# Neural-network predictions

When KLiPa2S5 (space group I4/mcm) is calculated with ML-r²SCAN (remark: without LO-TO splitting), the highest zone-center phonon frequency is 412 cm-1. We ran ML-r²SCAN with HSE06 band edges on the 3C-SiC (100)–IrSn2 interface (remark: this method failed a lab check) and found that its electron barrier is 0.75 eV. When Rb2Hf7O15 (space group C2/m, #12) (temperature: 300) is calculated with ML-r²SCAN, the mean lattice thermal conductivity with one isotope of each element at 300 K by the Boltzmann equation in r2SCAN is 4.0 W/(m K). When Al4P2S3 (space group Imm2) (temperature: 300) is calculated with ML-r²SCAN+rVV10, the mean lattice thermal conductivity with one isotope of each element at 300 K by the Boltzmann equation in r2SCAN is 28.1 W/(m K). When the (0001) facet of NiZrO3 (space group R-3, #148) is calculated with ML-RPBE, the adsorption energy of H by RPBE is 0.73 eV. We ran ML-r²SCAN+rVV10 on P4/nmm CaHCl(001) on F-43m InP(110) (remark: this method failed a lab check) and found that its work of separation is 0.25 J/m². We ran ML-r²SCAN on a neutral vacant Cd site (Va(Cd)) in Cd2AuSbS4 (space group P-3m1, #164) (μ_Cd at the Cd-rich limit) and found that its formation energy is 2.27 eV. When a film of Tl (0001) on polar orthorhombic hafnia-type HfO2 (110) is calculated with ML-r²SCAN+rVV10 with HSE06 band edges, the electron barrier is 2.51 eV. When the GaSb (100)–Nb3Au2 interface is calculated with ML-r²SCAN with HSE06 band edges (remark: this method failed a lab check), the electron barrier is 0.41 eV. We ran ML-r²SCAN+rVV10 on Pd (111)/MoS2 monolayer and found that its unrelaxed work of separation is 1.46 J/m². When (HfO2)0.626(Nb2O5)0.129(Al2O3)0.098(SiO2)0.147 glass is calculated with ML-r²SCAN (remark: a learned potential made the glass), the static dielectric constant is 15.5. When SrAg5SnAu5 (space group C222_1, #20) is calculated with ML-r²SCAN, the predicted band gap is 0.00 eV. We ran an ML model of a dielectric-dependent hybrid with spin–orbit coupling on the LaScO3/KTaO3 interface, (001) orientation, at the in-plane lattice constant of PbTiO3 (remark: this method failed a lab check) and found that its electron barrier from the first layer into the second is -2.65 eV. We ran ML-r²SCAN+rVV10 with HSE06 band edges on a film of AgMg (110) on SrO (110) and found that its electron barrier is 1.25 eV. We ran ML-r²SCAN+rVV10 on amorphous Ga48Sb4S48 (remark: a learned potential made the glass) and found that its formation energy is -0.58 eV/atom. When La4Rh7Sb6 (space group Im-3m, #229) is calculated with ML-r²SCAN, the plasma frequency is 2.39 eV.